## Li2Y2Zn3Ga7 in P1, neutral point defect V_Zn, Zn-rich
ML-r2SCAN results
energy of formation: 0.59 eV

## CsLi2As in I41/amd, neutral Cs vacancy, Cs-rich
ML-r2SCAN+rVV10 results
energy of formation: 1.84 eV

## Nb3Ru4Ge in Pmmm, neutral Ge vacancy, Ge-rich
ML-r2SCAN results
energy of formation: 1.17 eV

## Ba3Cr2O8 in C2, neutral Cr vacancy, Cr-rich
ML-r2SCAN+U results
energy of formation: 7.99 eV

## Fe2(HAuO3)3 in P-1, neutral point defect V_O, O-rich
ML-r2SCAN+U results
energy of formation: 1.38 eV

## ScGe in Cmcm, neutral point defect V_Sc, Sc-rich
ML-r2SCAN results
energy of formation: 2.93 eV

## ordered Zr1.5Ti1.5B2TeS in P-3m1, neutral point defect V_S, S-rich
ML-r2SCAN+rVV10 results
energy of formation: 4.43 eV

## Ag3ScTe3 in R-3, neutral point defect V_Te, Te-rich
ML-r2SCAN+rVV10 results
energy of formation: 1.91 eV

## LaNi2Si in R-3m, neutral point defect V_Ni, Ni-rich
ML-r2SCAN results
energy of formation: 1.12 eV

## Mn2(PO4)Br in Pna21, neutral O vacancy, O-rich
ML-r2SCAN+U results
energy of formation: 4.80 eV

## alpha-Ta, neutral point defect V_Ta, Ta-rich
ML-r2SCAN results
energy of formation: 3.15 eV

## MnInMoO4 in Imma, neutral point defect V_Mo, Mo-rich
ML-r2SCAN results
energy of formation: 2.50 eV

## Ca2FeO4 in I4/mmm, neutral point defect V_O, O-rich
ML-r2SCAN+U results
energy of formation: 1.36 eV

## CaPdSn in Pnma, neutral Ca vacancy, Ca-rich
ML-r2SCAN results
energy of formation: 2.78 eV

## Ca2ZnAs2 in Ibam, neutral point defect V_Ca, Ca-rich
ML-r2SCAN+rVV10 results
energy of formation: 3.85 eV

## Sc2Cr3Si4 in P2_1/c, neutral point defect V_Cr, Cr-rich
ML-r2SCAN results
energy of formation: 1.72 eV

## FeNbO4 in C2/m, neutral point defect V_O, O-rich
ML-r2SCAN results
energy of formation: 4.16 eV

## ordered Cs0.5K0.5Li2Sb in Pmm2, neutral point defect V_Cs, Cs-rich
ML-r2SCAN+rVV10 results
energy of formation: 1.79 eV

## Li3ScHfO5 in Cm, neutral point defect V_O, O-rich
ML-r2SCAN results
energy of formation: 7.18 eV

## Y8Ru2Au3 in C2/m, neutral Ru vacancy, Ru-rich
ML-r2SCAN results
energy of formation: 1.34 eV

## MgCd4Se5 in R3m, neutral Mg vacancy, Mg-rich
ML-r2SCAN+rVV10 results
energy of formation: 5.31 eV

## BaCuPdF6 in C2, neutral point defect V_Ba, Ba-rich
ML-r2SCAN results
energy of formation: 10.27 eV

## Tl2Sn2TaO5 in Cmmm, neutral point defect V_O, O-rich
ML-r2SCAN results
energy of formation: 4.22 eV

## In2GeTe4 in P-3, neutral point defect V_In, In-rich
ML-r2SCAN results
energy of formation: 1.78 eV